In3AsP2 in Cc, O on P's site by ML-r²SCAN+rVV10 with HSE06 band edges (remark: further charges may be stable) -> (+/0) level relative to the valence band maximum 1.0 eV
LuRu2P2 in I4/mmm by ML-r2SCAN -> bare plasma frequency ωpl 4.4 eV
LiMg2Al3Te7 in P31, Al vacancy by ML-HSE06 (remark: further charges may be stable) -> (0/−) level relative to the valence band maximum 0.9 eV
InCu2GeTe3Pt3 in Pmmm by ML-r2SCAN -> compression modulus 102 GPa
F5Ac4 in P63/mcm by ML-r2SCAN -> compression modulus 54 GPa
Ti3B2OsN2 in C2/m by ML-r2SCAN (remark: without LO-TO splitting) -> highest phonon wavenumber at q = 0 (without LO–TO splitting) 789 cm⁻¹
NaIrOF3 in Ama2 by ML-r²SCANh (remark: without LO-TO splitting) -> highest phonon wavenumber at q = 0 (without LO–TO splitting) 791 cm⁻¹
KBiCo2Cl8 in R-3 by ML-r²SCAN+U+rVV10 -> estimated electronic band gap 3.3 eV
SrHo2Te4 in I-42d by ML-r²SCAN+rVV10 -> r2SCAN-BTE orientationally averaged lattice thermal conductivity at room temperature in the isotopically pure limit 0.9 W/(m K)
a-Si49Ga22Al29 by ML-r2SCAN (remark: a learned potential made the glass) -> static dielectric constant 16
amorphous 24.4Al2O3-24.4B2O3-19.3La2O3-31.9SiO2 (mol%) by ML-r²SCAN with HSE06's shift (remark: a learned potential made the glass; this method failed a lab check) -> estimated optical band gap (Tauc) 6.5 eV
Y15Bi3Te9S3O in P4/mmm by ML-r2SCAN -> bare plasma frequency ωpl 3.0 eV
CsMgCrCl6 in P312 by ML-r²SCAN+U+rVV10 -> mh 12 m0
MgMnAu4 in P4/mmm by ML-r2SCAN -> compression modulus 119 GPa
Ni(001) on top of K2NiF4-type Sr2TiO4(001) by ML-r²SCAN+rVV10 with HSE06 band edges -> n-type Schottky barrier 0.6 eV
Sr2CaSb2 in Ibam, Co replacing Ca, in the growth limit that most favours this defect by ML-r²SCAN+rVV10 with HSE06 band edges (remark: further charges may be stable) -> formation energy for EF in the middle of the band gap 1.4 eV
hafnium germanate in C2/c by ML-r2SCAN -> ε_inf 4.2
Ca2ZnAsN in P21/m by ML-r2SCAN (remark: without LO-TO splitting) -> highest phonon wavenumber at q = 0 (without LO–TO splitting) 625 cm⁻¹
copper cadmium germanium selenide in I-42m, paired Cd-on-Cu and Cu-on-Cd antisites, charge: 0 by ML-r2SCAN -> formation energy of a close antisite pair 0.3 eV
β-(Al0.375Ga0.625)2O3/β-Al1.5In0.25Ga0.25O3 interface, strained to β-Al1.5Ga0.5O3 (−201) by an ML model of a dielectric-dependent hybrid with spin–orbit coupling (remark: this method failed a lab check) -> conduction band offset (second layer relative to the first layer) 0.4 eV
Pt3C in P-3m1, paired C-on-Pt and Pt-on-C antisites, charge: 0 by ML-r2SCAN -> formation energy of a close antisite pair 4.6 eV
Ti2TaAlC2 in P63/mmc by ML-r²SCAN+rVV10 -> compression modulus 188 GPa
Ba3Ti2O7 in I4/mmm by an ML model of a calculation of effective masses (r²SCAN on HSE06's structure, without spin-orbit coupling) -> mean hole effective mass mh* 2.7 m0
ZnCo4Al in C2/m by ML-r2SCAN -> bare plasma frequency ωpl 5.8 eV